Rough figures, taken from calculations and perturbed at random.

If you need the segregation energy E_seg from the In0.5Al0.5As interior for Al- or In-site Sn at the In0.5Al0.5As-on-InP(001) interface (1.43×10¹⁴ atoms/cm²), approximate HSE06 hybrid DFT gives about -0.03 eV.
Note that the approximate r2SCAN+rVV10 work of separation W_sep for a film of Zr(0001) on MgO(001) (rock salt structure) (remark: this method failed its lab check) is 1.67 J/m2.
If you need the binding energy of the complex (positive means attraction) for (Ga_Si-K_i)¹⁺ formed from Ga_Si⁰ + K_i¹⁺ for a K interstitial defect paired with Ga at the Si position (K_i–Ga_Si) in alpha-quartz SiO2 (P3_221, No. 154), approximate r2SCAN meta-GGA gives about 0.3 eV.
At the approximate r2SCAN+rVV10 level, the work of separation W_sep for a film of PtSn2(111) (Fm-3m) on SnO(001) (P4/nmm) (remark: this method failed a lab check: work of separation) is 0.99 J/m2.
The approximate r2SCAN meta-GGA data give the vacancy formation energy for vacancy-mediated Pd diffusion on the Pt sublattice in cubic Pt (Fm-3m, No. 225, fcc) as about 0.48 eV.
Note on a Zn vacancy defect paired with Cl at the O position (VZn–ClO) in wurtzite ZnO (P6_3mc, No. 186): E_c − ε(0/1+) with approximate HSE06 hybrid DFT is 2.6 eV.
